Surrogate-model predictions

## 4H-SiC, Co occupying one Si site immediately neighbouring one B atom in place of a host C atom
ML-estimated HSE06 results
neutral-state association energy: 1.48 eV

## α-quartz SiO2, F_i defect with a single Li interstitial as its nearest neighbour
surrogate HSE06 results
energy gain upon F_i(0) + Li_i(+1) → F_i–Li_i(+1): 0.21 eV

## monoclinic HfO2, extra, interstitial Li atom beside a F interstitial
surrogate HSE06 results
binding energy (positive if they attract) (F_i(-1) + Li_i(+1) → F_i–Li_i(0)): 0.67 eV

## corundum (Al2O3), Si_Al-Si_Al pair
ML-estimated HSE06 results
energy lowering upon pairing, Si_Al(+1) + Si_Al(+1) → Si_Al–Si_Al(+2): -0.4 eV